# Approximate values from a learned model for real and hypothetical materials

[ML-DFT (r2SCAN)] monoclinic GdDy3Ge2O10 (P21) (remark: without LO-TO splitting): top optical phonon = 823 cm-1
[ML-r2SCAN+rVV10] monoclinic Zn2Sn2As3P (C2) (remark: without LO-TO splitting): top optical phonon = 324 cm-1
[ML-HSE06+D3] Li2Sn2Te3 (R-3m) (remark: without LO-TO splitting): top optical phonon = 321 cm-1
[ML-DFT (r2SCAN)] monoclinic Zn2ZrO4 (C2) (remark: without LO-TO splitting): top optical phonon = 682 cm-1
[ML-DFT (r2SCAN)] Hf2CuAl (Amm2) (remark: without LO-TO splitting): top optical phonon = 325 cm-1
[ML-DFT (r2SCAN)] PbDy2Te4 (P2/m) (remark: without LO-TO splitting): top optical phonon = 148 cm-1
[ML-r2SCAN+rVV10] Be2SnSiP4 (Pmn21) (remark: without LO-TO splitting): top optical phonon = 607 cm-1
[ML-DFT (r2SCAN)] rhombohedral Mg2BiZrO6 (R3) (remark: without LO-TO splitting): top optical phonon = 649 cm-1
[ML-r2SCAN+rVV10] (C8H14O2)I2 (P-1) (remark: without LO-TO splitting): top optical phonon = 3195 cm-1
[ML-DFT (r2SCAN)] monoclinic Ca3Zn2P4 (C2/m) (remark: without LO-TO splitting): top optical phonon = 411 cm-1
[ML-DFT (r2SCAN)] tetragonal IrSF11 (I-4m2) (remark: without LO-TO splitting): top optical phonon = 984 cm-1
[ML-r2SCAN+rVV10] cubic CsAuCl3 (remark: without LO-TO splitting): top optical phonon = 252 cm-1
[ML-r2SCANh] CuAl3O5 (P21/c) (remark: without LO-TO splitting): top optical phonon = 890 cm-1
[ML-DFT (r2SCAN)] monoclinic Ba(OH)2 (P21/c) (remark: without LO-TO splitting): top optical phonon = 3704 cm-1
[ML-r2SCAN+U] triclinic MnO(OH)·H2O (P1) (remark: without LO-TO splitting): top optical phonon = 3662 cm-1
[ML-r2SCAN+rVV10] monoclinic Ca5As8 (C2/m) (remark: without LO-TO splitting): top optical phonon = 283 cm-1